Predictions of a model fitted to DFT for real and hypothetical materials.

When C₁₀H₁₀N₈(101) surface (space group P2₁/c) is calculated with ML-r²SCAN, the valence band maximum below the vacuum level is 6.0 eV.

We ran ML-r²SCAN on the (0001) surface of Ba3Zr3O6(YO3)2 (space group P-62m) and found that its valence band maximum below the vacuum level is 3.8 eV.

We ran ML-r2SCAN+rVV10 on Ho₂O₄SSi(210) surface (space group Pbcm) (remark: 4f levels left out) and found that its valence band maximum below the vacuum level is 5.7 eV.

We ran ML-r2SCAN+U on Ba₂CoO₆Ti(001) surface (space group C2/m) and found that its valence band maximum below the vacuum level is 4.4 eV.

When the (01-11) surface of MnLi3O2 (space group P-3m1) is calculated with ML-r²SCAN, the valence band maximum below the vacuum level is 2.3 eV.

We ran ML-r²SCAN on BCuS₄Sr(112) surface (space group I4/mcm) and found that its valence band maximum below the vacuum level is 5.4 eV.

When Li₅P₃Ti(110) surface (space group C2/c) is calculated with ML-r²SCAN, the valence band maximum below the vacuum level is 3.9 eV.

When the (010) surface of BaMg3GeN4 (space group Cm) is calculated with ML-r²SCAN, the valence band maximum below the vacuum level is 3.7 eV.